crystal, space group, theory, predicted energy band gap [eV]
Li9Ca6Cr8As6N, P-3m1, ML-r²SCAN, 0.00
B6AsP, Pm-3, ML-r²SCAN, 2.28
SrZnB₂O₅, #70, ML-r2SCANh, 5.48
LiWO₂(AsO₄), #42, ML-r²SCAN, 3.41